Estimates, from a fitted model

# ML-estimated bandgap [eV]; ML-estimated Debye temperature [K]; ML-estimated atomic volume [Å³]
orthorhombic RbSiPO5 (space group Pna21, orthorhombic), 7.43, 514, 13.60
Ag2CdSnSe4, 1.05, 167, 27.4
Li4Sn7S16, 1.91, 277, 21.6
NiAs3S6, 1.35, 232, 20.8
Yb2BeCoTe5, 0.47, 181, 26.3
Rb4CdI6, 4.11, 104, 44.6
Lu4Nd3O15Sc3, 5.30, 448, 13.29
K1.6Cs0.4SnI4Br2 (space group Fm-3m), 1.55, 108, 40.3
KAg2TeS6, 2.04, 184, 24.7
NaZn2As4, 0.97, 244, 22.0
CsTbSe2, 2.93, 203, 32.3
Al0.9In0.1N, 4.96, 820, 10.90
NbAg7Se6, 1.07, 158, 22.7
Rh0.1139Cl0.5561S2, 1.85, 188, 25.6
CdScCuSe3, 1.46, 216, 22.3
SnBiSmS4, 1.11, 234, 24.2